Surrogate-model predictions for possibly hypothetical materials (not simulated directly)

When the ZnSe–GaP heterointerface, pseudomorphic on GaAs(001) is calculated with ML-HSE06 with spin–orbit coupling (remark: this method failed a lab check), the CBO (GaP relative to ZnSe) is -0.1 eV.
When Cs2KInBi2 (Ibam) is calculated with ML-DFT-HSE06, the estimated band gap Eg is 0.7 eV.
We ran ML-DFT-HSE06 on ScAl3N4(021) (Pmn21) (from the bulk band edges) and found that its ionization potential (IP) is 5.8 eV.
We ran ML-r2SCAN+rVV10 with HSE06 band edges on monolayer GaTe on Ir(111) (remark: this method failed a lab check) and found that its electron Schottky barrier is 0.8 eV.
When amorphous La54Ir46 oxide is calculated with ML-r2SCAN+rVV10 (remark: a learned potential made the glass), the Young's modulus E is 74 GPa.
We ran ML-DFT-HSE06 on CsBa4Na3As4 (Pnnm) and found that its ε∞ is 7.2.
We ran ML-DFT-r2SCAN on Ti2AlC (P63/mmc) and found that its electrical resistivity at 300 K is 12 μΩ·cm.
We ran ML-DFT-r2SCAN on Vac_Pr[0] in PrGa7N8 (Cm) (under praseodymium-rich conditions) and found that its energy of formation is 7.3 eV.
When MgCr4FeO12 (P1) is calculated with ML-r2SCAN+U, the average electron effective mass is 7 m₀.
We ran ML-r2SCAN+rVV10 on the orthorhombic SrSnO3 (001)/pyrochlore La2Zr2O7 (110) interface (remark: this method failed a lab check) and found that its work of separation per unit area is 1.1 J/m2.
We ran ML-DFT-r2SCAN on Lu5Ru2In (I4/mcm) and found that its plasma energy ħω_p is 2.5 eV.
We ran ML-r2SCAN+rVV10 on glassy Ga8Ge37Te55 (at.%) (remark: a learned potential made the glass) and found that its Young's modulus E is 28 GPa.